Approximate values from a learned model for real and hypothetical materials:

Q: What does ML-DFT-r2SCAN give for K2Sn3O7 in P-4?
A: The effective mass of a hole (m*h) is 9.2 m0.

Task: estimate the ML-r²SCAN with HSE06's shift result for amorphous La2O3-BaO (molar ratio 57.5:42.5) (remark: a learned potential made the glass; this method failed a lab check).
Answer: predicted Tauc-plot optical bandgap 4.50 eV

Task: estimate the ML-DFT-r2SCAN result for BaZrGe3O9 in P-6c2.
Answer: effective mass of a hole (m*h) 4.2 m0

Task: estimate the ML-DFT-r2SCAN result for KBa5Bi6O18 in P3.
Answer: predicted Eg 0.00 eV